Predictions of a model fitted to DFT for known or invented materials (not first-principles results)

Calculations on N5NbSc4 (space group I4/m) with ML-DFT (r2SCAN) yield a room-temperature resistivity of 26 μΩ·cm. With ML-DFT (r2SCAN), we obtain for PdScSr (space group Pnma) a room-temperature resistivity of 71 μΩ·cm. Calculations on AuIn8Mg2 (space group P4/mmm) with ML-DFT (r2SCAN) yield a room-temperature resistivity of 17 μΩ·cm. With ML-DFT (r2SCAN), we obtain for YPd2In (space group Fm-3m) a room-temperature resistivity of 23 μΩ·cm. Calculations on B2CaSr2 (space group I4/mmm) with ML-DFT (r2SCAN) yield a room-temperature resistivity of 19 μΩ·cm. With ML-PBEsol + SOC, we obtain for TaSn2 (space group P6222) a room-temperature resistivity of 62 μΩ·cm. With ML-DFT (r2SCAN), we obtain for Ge2Rh2Zr (space group I4/mmm) a room-temperature resistivity of 31 μΩ·cm. With ML-DFT (r2SCAN), we obtain for Co8Mn2RuV (space group P-1) a room-temperature resistivity of 31 μΩ·cm. Calculations on CoZn2Zr (space group Pmmn) with ML-DFT (r2SCAN) yield a room-temperature resistivity of 55 μΩ·cm. Calculations on Co6CrH6Li2Ni8 (space group P-3m1) with ML-DFT (r2SCAN) yield a room-temperature resistivity of 17 μΩ·cm. With ML-DFT (r2SCAN), we obtain for CaPt2 (space group Immm) a room-temperature resistivity of 19 μΩ·cm. Calculations on AgBaO2 (space group P4/mmm) with ML-DFT (PBEsol) yield a room-temperature resistivity of 17 μΩ·cm. Calculations on Ca2La2NSb2 (space group I4/mmm) with ML-DFT (r2SCAN) yield a room-temperature resistivity of 83 μΩ·cm. Calculations on IrMn2Pa (space group I4_1/amd) with ML-DFT (r2SCAN) yield a room-temperature resistivity of 80 μΩ·cm. With ML-DFT (r2SCAN), we obtain for Au3In5Sr2 (space group Cmc2_1) a room-temperature resistivity of 41 μΩ·cm. Calculations on B2Mn9SiTi (space group P2_1/m) with ML-DFT (PBEsol) yield a room-temperature resistivity of 150 μΩ·cm. Calculations on Co4Ir6PtRh4Ru (space group R-3m) with ML-DFT (r2SCAN) yield a room-temperature resistivity of 17 μΩ·cm. Calculations on Ni12B5As (space group Immm) with ML-DFT (r2SCAN) yield a room-temperature resistivity of 36 μΩ·cm. With ML-DFT (PBEsol), we obtain for UB4 (space group P4/mbm) a room-temperature resistivity of 40 μΩ·cm. Calculations on B11Ca2Co5Fe9Gd3 (space group P6/mmm) with ML-DFT (PBEsol) yield a room-temperature resistivity of 46 μΩ·cm. Calculations on Sc2V2CoRu (space group R-3) with ML-DFT (r2SCAN) yield a room-temperature resistivity of 50 μΩ·cm. Calculations on N5ORh6 (space group P2_1/c) with ML-DFT (r2SCAN) yield a room-temperature resistivity of 36 μΩ·cm. Calculations on Ge3Zr2 (space group Pmmn) with ML-DFT (r2SCAN) yield a room-temperature resistivity of 31 μΩ·cm. With ML-DFT (r2SCAN), we obtain for CuLaMg3 (space group P2_1/m) a room-temperature resistivity of 53 μΩ·cm. With ML-DFT (r2SCAN), we obtain for Au2Ca2Pb (space group P4/mbm) a room-temperature resistivity of 23 μΩ·cm. Calculations on RhS5Sb6 (space group C2/m) with ML-DFT (r2SCAN) yield a room-temperature resistivity of 122 μΩ·cm. With ML-DFT (r2SCAN), we obtain for Hg4NaNi7Ti6 (space group I4_1/acd) a room-temperature resistivity of 53 μΩ·cm. With ML-DFT (r2SCAN), we obtain for CuDyNiSb4Th (space group Cm) a room-temperature resistivity of 36 μΩ·cm. Calculations on C2Sc3 (space group P4/mbm) with ML-DFT (r2SCAN) yield a room-temperature resistivity of 65 μΩ·cm. Calculations on La5ScCo6Ir (space group P-42m) with ML-PBEsol + SOC yield a room-temperature resistivity of 90 μΩ·cm. Calculations on Bi3O2Sr7 (space group I4/mmm) with ML-PBEsol + SOC yield a room-temperature resistivity of 88 μΩ·cm. Calculations on N4Sc5Zr (space group C2/m) with ML-DFT (r2SCAN) yield a room-temperature resistivity of 39 μΩ·cm.